ML-r2SCAN gives NiGa on Cd2SeTe(110) an interface energy of 0.96 J/m².
ML-r2SCAN predicts that the GdSi/AlGaN2(0001) interface has an interface energy of 0.58 J/m².
ML-r2SCAN gives the Zr2Rh/ZnO(10-10) interface an interface energy of -4.07 J/m².
ML-r2SCAN gives the La5Si3/O-terminated diamond(100) interface an interface energy of -5.09 J/m².
ML-r2SCAN predicts that Ni2Si on AlGaN2(10-10) has an interface energy of 2.00 J/m².
ML-r2SCAN predicts that the TiPdGe/InGaAs2(110) interface has an interface energy of 0.75 J/m².
ML-r2SCAN gives PtCoO2 on Ge(111) an interface energy of -1.96 J/m².
ML-r2SCAN gives YPt2 on AlGaSb2(110) an interface energy of 0.21 J/m².
ML-r2SCAN predicts that the LaIr5/Si(111) interface has an interface energy of -1.93 J/m².
ML-r2SCAN gives the Re2P/BP(001) interface an interface energy of 1.63 J/m².
ML-r2SCAN gives Ti5Sn3 on Si(001) an interface energy of 0.17 J/m².
ML-r2SCAN predicts that the V3Sn/GaN(0001) interface has an interface energy of 0.75 J/m².
ML-r2SCAN predicts that YPb2 on 4H-SiC(000-1) has an interface energy of 1.39 J/m².
ML-r2SCAN gives the ZrRuSi/CdSe(000-1) interface an interface energy of 0.01 J/m².
ML-r2SCAN gives the Rh3Se8/GaN(000-1) interface an interface energy of 1.59 J/m².
ML-r2SCAN predicts that the Mo3Ge/F-terminated diamond(111) interface has an interface energy of -3.33 J/m².